Output of a DFT surrogate for known or invented materials

1. tetragonal LaN2PaS (I4mm): ML-r2SCAN volumetric mass density 7.60 g/cm3
2. cubic Ga12PtY4 (Im-3m): ML-r2SCAN vibrational free energy at 50 K 25.4 meV per atom
3. tetragonal Cs2CuF5 (P4/mmm): ML-r2SCAN electron DOS effective mass 10.4 m_e
4. K2MnPdF6 (R-3): ML-r2SCAN+U effective mass of conduction electrons within the a–b plane 2.77 m_e